Predictions of a model fitted to DFT

With ML-DFT (r2SCAN), we obtain for Ti5Ag4Zn2 (P-1) a Drude plasma energy ħΩ_p of 2.33 eV.

With ML-r2SCAN+rVV10 with HSE06 band edges, we obtain for tetragonal NbRu(110) on top of trigonal Li2ZrF6(10-11), lattice match 2 (remark: this method failed a lab check) a ΦBn of 1.50 eV.

Calculations on SnBeCu2S4 (Pmn2_1, orthorhombic) with ML-r2SCAN+rVV10 yield a r2SCAN-BTE orientationally averaged lattice thermal conductivity at 300 K in the isotopically pure limit of 7.4 W/(m K).

With ML-DFT (r2SCAN), we obtain for a-(HfO2)0.48(ZrO2)0.351(Y2O3)0.17 (remark: a learned potential made the glass) a low-frequency dielectric constant of 20.8.

Calculations on the InSc2N (10-10) surface (P6_3/mmc, hexagonal) with ML-DFT-PBEsol yield a vacuum work function of 3.50 eV.

Calculations on 6H-SiC(0001) with a SrVO3 overlayer with ML-r2SCAN with HSE06 band edges (remark: this method failed a lab check) yield a ΦBn of 1.03 eV.

Calculations on a-Ge38Te8S54 (at.%) with an ML model of a learned potential yield a density of 3.27 g/cm3.

Calculations on the MgCuYSe3 (100) surface (P2_1/m, monoclinic) (from the bulk band edges) with ML-DFT (r2SCAN) yield an ionization potential (IP) of 5.37 eV.

With ML-DFT (r2SCAN), we obtain for a-(Sc2O3)0.26(ZrO2)0.493(Ta2O5)0.11(MgO)0.137 (remark: a learned potential made the glass) a low-frequency dielectric constant of 21.5.

With ML-r2SCAN+rVV10 with HSE06 band edges, we obtain for trigonal MgBr2(0001) grown on cubic MgO(100) a valence band discontinuity ΔEv (positive if higher in MgBr2) of -1.71 eV.

Calculations on PaMgRb2Te4 (P2/m, monoclinic) with ML-r2SCAN+rVV10 yield a ΔEf of -1.19 eV per atom.

Calculations on Ga2MoCo (R-3m, rhombohedral) with ML-DFT (r2SCAN) yield a Drude plasma energy ħΩ_p of 3.60 eV.

With ML-r2SCAN+rVV10, we obtain for PdHgSn9ScCe12 (P-42m, tetragonal) a predicted band gap Eg of 0.00 eV.

With ML-hybrid DFT (HSE06), we obtain for Sc2AgKO4 (C2/m, monoclinic) a predicted band gap Eg of 4.06 eV.

Calculations on InGaP2(001) with a HfAl3 overlayer with ML-r2SCAN with HSE06 band edges (remark: this method failed a lab check) yield a ΦBn of 0.67 eV.

With ML-r2SCAN+rVV10, we obtain for Sc(0001) on N-terminated ε-Fe2N-structured Ta2N(11−21) (remark: this method failed a lab check) a work of separation W_sep of 3.85 J m-2.